Machine-learning estimates, not calculations

baddeleyite (zirconium dioxide), Zn incorporated on the Zr sublattice neighboring a vacancy on the Zr sublattice
functional: ML-HSE
pairing energy (positive if bound) for ($\mathrm{Zn_{Zr}}$-$\mathrm{V_{Zr}}$) (q = -1) from $\mathrm{Zn_{Zr}}$ (q = -1) + $\mathrm{V_{Zr}}$ (q = 0): 1.06 eV

fcc gold, Pt–vacancy pair moving on the Au sublattice
functional: estimated r²SCAN
migration barrier: 1.09 eV

ordered Hf$_{0.5}$Zr$_{0.5}$O$_2$ (#7), Ge incorporated on the Hf sublattice neighboring Ti incorporated on the Hf sublattice, ordered alloy
functional: estimated HSE
remark: shallow levels aren't counted
(+/0) level relative to the valence band maximum: 0.67 eV

3C-SiC (F-43m), N on Si's site next to interstitial K
functional: ML-HSE
pairing energy (positive if bound) for ($\mathrm{N_{Si}}$-$\mathrm{K_{i}}$) (q = +2) from $\mathrm{N_{Si}}$ (q = +1) + $\mathrm{K_{i}}$ (q = +1): -0.15 eV

disilicon dinitride oxide (#36), vacancy on the O sublattice neighboring Li in an interstitial position
functional: ML-HSE
pairing energy (positive if bound) for ($\mathrm{V_{O}}$-$\mathrm{Li_{i}}$) (q = 0) from $\mathrm{V_{O}}$ (q = -1) + $\mathrm{Li_{i}}$ (q = +1): 2.29 eV

germanium-I, H in an interstitial position neighboring K in an interstitial position
functional: estimated HSE
pairing energy (positive if bound) for ($\mathrm{H_{i}}$-$\mathrm{K_{i}}$) (q = 0) from $\mathrm{H_{i}}$ (q = -1) + $\mathrm{K_{i}}$ (q = +1): 0.82 eV

wurtzite GaN (P63mc), Mn on Ga's site next to interstitial Co
functional: ML-predicted HSE
pairing energy (positive if bound) for ($\mathrm{Mn_{Ga}}$-$\mathrm{Co_{i}}$) (q = +2) from $\mathrm{Mn_{Ga}}$ (q = 0) + $\mathrm{Co_{i}}$ (q = +2): 0.85 eV

zinc-blende CdTe (F-43m), Hf on Cd's site next to a vacancy of Te
functional: ML-HSE
pairing energy (positive if bound) for neutral defects: 0.56 eV